ML estimates for possibly hypothetical materials (not first-principles results)

1. Sc2S2Se in Fddd: ML-r²SCAN+rVV10 E_f -2.11 eV atom⁻¹
2. NaMn3Te3 in C2: ML-r²SCAN E_f -0.66 eV atom⁻¹